{"compound": "YRu2Sn", "space_group": "Fm-3m, No. 225", "method": "ML-DFT (r2SCAN)", "interband ε2 (3 eV)": 11.8}
{"compound": "Ba2VPd4Ga3", "space_group": "P-4m2, No. 115", "method": "ML-DFT (r2SCAN)", "interband ε2 (3 eV)": 8.2}
{"compound": "SrNi2Ge2", "space_group": "I4/mmm", "method": "ML-DFT (r2SCAN)", "interband ε2 (3 eV)": 8.2}
{"compound": "Zr5Os2B8", "space_group": "Immm, No. 71", "method": "ML-DFT (r2SCAN)", "interband ε2 (3 eV)": 16.1}